Estimated by a model fitted to DFT

Calculations on the nearest-neighbour pair of As substituting for Hf and the Re_Zr substitutional defect in HfZrO4 (Pc) (an ordered alloy) with estimated HSE06 (remark: shallow levels aren't counted) yield a +2/0 charge-state transition energy above the VBM of 3.28 eV.

Calculations on As on C's site next to N on C's site in 4H-SiC with estimated HSE06 yield a stabilization energy of the pair in As_C(+1) + N_C(+1) → As_C–N_C(+2) of -0.39 eV.

Calculations on C in place of one Hf atom paired with substitutional La on the Hf sublattice in zircon-type HfSiO4 with ML-predicted HSE06 yield a binding energy (positive if they attract) (between neutral defects) of 1.36 eV.

With ML-predicted HSE06, we obtain for Si on Ga's site next to interstitial vanadium (V, which isn't a vacancy) in β-Ga2O3 (C2/m) (remark: shallow levels aren't counted) a trap level E$_{t}$ − E$_{v}$ (4+/3+) of 1.74 eV.